Learned estimates of DFT results for real and hypothetical materials.

Task: estimate the ML-HSE06 result for the (101) face of BaO₇Se₂ [P1̄] (from the bulk band edges).
Answer: ionization potential 9.1 eV

Q: What does ML-BEEF-vdW, on RPBE's structures give for the (001) face of LaMnNi₂ [Pmma]?
A: The adsorption energy of CH3 by BEEF-vdW is 0.4 eV.

Task: estimate the ML-HSE06 result for Ac₂BiK₃Se₆ [Pmn2₁].
Answer: estimated band gap 2.8 eV

Task: estimate the ML model of a dielectric-dependent hybrid with spin–orbit coupling result for a La₀.₅Bi₀.₅Al₀.₂₅Sc₀.₇₅O₃/BaHf₀.₇₅Ti₀.₂₅O₃ heterostructure, coherently strained to (001)-oriented LaAlO₃ (remark: this method failed a lab check).
Answer: hole barrier from the first layer into the second 1.3 eV

Task: estimate the ML-r²SCAN with HSE06 band edges result for Ga on 6H-SiC(000-1) (remark: this method failed a lab check).
Answer: electron barrier 2.2 eV

Task: estimate the ML-r²SCAN+rVV10 with HSE06 band edges result for single-layer ZrS₃ on a ZrTe₂ electrode (remark: this method failed a lab check).
Answer: electron barrier 0.4 eV

Q: What does ML-r²SCAN+rVV10 give for amorphous Si59H25N9Fe7 at 2.010 g/cm³ (remark: a learned potential made the glass)?
A: The Young's modulus is 81 GPa.

Q: What does ML-r²SCAN+rVV10 give for amorphous Nb87Fe6Si7 oxynitride with 42% N (remark: a learned potential made the glass)?
A: The formation energy is -2.1 eV/atom.